## ThMg4ScNi2N8 [P2]
ML-r2SCAN results
lowest plasma frequency: 0.21 eV

## In₀.₁₂₅Ga₀.₈₇₅P/GaAs₀.₉₃₇₅P₀.₀₆₂₅, (001) orientation, at the in-plane lattice constant of GaAs
ML-HSE06 + spin-orbit coupling results
estimated second layer's gap: 1.35 eV